Estimated by a model fitted to DFT

At the ML-predicted HSE06 level, Al on Hf's site next to Lu on Hf's site in monoclinic HfO2 (remark: shallow levels aren't counted) shows a location of ε(0/-2) above the valence band edge of 1.43 eV.

According to ML-predicted HSE06, substitutional In on the Zr site as a nearest neighbour of the Hf interstitial in HfZrO4 (space group Pc) (an ordered alloy) (remark: shallow levels aren't counted) has a -3/-4 charge-state transition energy above the VBM of 5.56 eV.

At the ML-HSE06 level, interstitial F next to a Li_i interstitial in 4H-SiC (remark: shallow levels aren't counted) shows a +2/0 thermodynamic level (from VBM) of 0.56 eV.

At the ML-predicted HSE06 level, a Re atom occupying an Al site beside Hf on the Al site in wurtzite AlN (space group P63mc) (remark: shallow levels aren't counted) shows an energy of the -1/-2 transition above the valence band top of 5.51 eV.

At the ML-predicted HSE06 level, the nearest-neighbour configuration of the Re_Al substitutional defect and Zn on the Al sublattice in α-Al2O3 (remark: shallow levels aren't counted) shows a location of ε(+1/0) above the valence band edge of 3.38 eV.

According to estimated HSE06, a nearest-neighbor pair of Ta in place of one Zr atom and Ta in place of one Zr atom in monoclinic ZrO2 (remark: shallow levels aren't counted) has a (0/-1) level measured from the valence band maximum of 5.19 eV.

According to ML-estimated HSE06, a complex of one Ti atom in place of a host Ga atom and N at an interstitial site at nearest-neighbour separation in monoclinic Ga2O3 (remark: shallow levels aren't counted) has a (+2/+1) level measured from the valence band maximum of 1.86 eV.